{"compound": "ThLi2Te3", "space_group": "C2/m, monoclinic", "method": "ML-r2SCAN+rVV10", "isotopically pure average lattice thermal conductivity at 300 K (r2SCAN, BTE) [W/m·K]": 0.91}